LiK3PbTiO6 in C2, No. 5 by ML-DFT (r2SCAN) => shear modulus 37.5 GPa
AuSnSe2 in I-42m by ML-DFT (r2SCAN) => shear modulus 11.9 GPa
Ca2Hf3TiO10 in C2/m by ML-DFT (r2SCAN) => shear modulus 57 GPa
ScPd2 in Pnma, No. 62 by ML-DFT (r2SCAN) => shear modulus 39.4 GPa
ScPd2Ga2 in P21/m, No. 11 by ML-DFT (r2SCAN) => shear modulus 35.8 GPa
SrAl2O4 in P21/m, No. 11 by ML-DFT (r2SCAN) => shear modulus 87 GPa
KSrAlSi2O7 in P21/c, No. 14 by ML-DFT (r2SCAN) => shear modulus 39.2 GPa
CsK3Mg2ZrF12 in P2/c, No. 13 by ML-DFT (r2SCAN) => shear modulus 26.5 GPa